{"compound": "amorphous Sb31S5Se64", "method": "ML-r2SCAN", "remark": "a learned potential made the glass", "static dielectric constant": 24}
{"compound": "PbInTiS4", "space_group": "Pnma", "method": "ML-r2SCAN", "estimated band gap [eV]": 0.0}